Machine-learning estimates for possibly hypothetical materials:

Calculations on Cmce Ba5Sb4(001) covered by P6_3/mmc C(0001) with ML-r2SCAN+rVV10 with HSE06 band edges (remark: this method failed a lab check) yield an electron barrier of 0.7 eV.
With ML-r2SCAN+rVV10, we obtain for orthorhombic Cd3S2I2 in Imma, No. 74 a mean electron effective mass of 0.22 m_e.